Crystal	Symmetry	Method	Electron effective mass [m₀]
digallium tritelluride (Ga2Te3)	#169	ML-HSE06 + SOC	0.4
Ca2LaTaSe6	#38	ML-DFT (r2SCAN)	0.6
Hg3ZnSe4	#121	ML-r2SCAN+rVV10	0.05
Fr2BeI4	#62	ML-r2SCAN+rVV10	0.4
Y3Cr2As3S14	#176	ML-DFT (r2SCAN)	2.4
BaAg2SnTe2Se2	C2	ML-r2SCAN+rVV10	0.3
Na6Y3SiAg3S11	#173	ML-DFT (r2SCAN)	0.7
Na2Hg2OsO6	#12	ML-DFT (r2SCAN)	3
HfMgZn3N4	I-4	ML-DFT (r2SCAN)	0.27
La3Pr9Se8Cl20	#14	ML-r2SCAN+rVV10	7
MgAgAsO4	#82	ML-DFT (r2SCAN)	0.4
Tl2ZnSnF6	P1	ML-DFT (r2SCAN)	0.8
MnY2Te4	#111	ML-r2SCAN+rVV10	0.5
BiGaO3	#107	ML-r2SCAN+rVV10	0.4
ErV5O14	Pnma	ML-DFT (r2SCAN)	4
Cr8I3Br21	#148	ML-r2SCAN+U	5
LaCoInO5	P21/c	ML-r2SCAN+U+rVV10	11
FrBiCl14	#1	ML-r2SCAN+rVV10	9
LiH2Cl	#63	ML-r2SCAN+rVV10	0.7
Hg3Te2Br2	#199	ML-r2SCAN+rVV10	0.4
Sr2ThF8	I4/mmm	ML-DFT (r2SCAN)	9
BaCa3Ge2	#26	ML-DFT (r2SCAN)	0.27
TlAgZnGeS4	I-4	ML-HSE06 with spin-orbit coupling where it matters, over all directions	0.5
Th2Co4GeO10	#217	ML-r2SCAN+U	0.8
Sb2BrClO2	#216	ML-r2SCAN+rVV10	0.6
PbBAsS4	P21	ML-r2SCAN+rVV10	0.7
Tl2Mn2(P2O7)F2	#60	ML-r2SCAN+U	0.8
full-Heusler Na2TlSb	-	ML-r2SCAN+rVV10	0.14
Co3ZrO5	#7	ML-r2SCAN+U	8
Al(OH)3	P21/c	ML-r2SCAN+rVV10	0.5
NiPtS2Cl2	P4/nmm	ML-r2SCAN+rVV10	0.5
Ca6TiMnZn2O12	Pc	ML-r2SCAN+U	6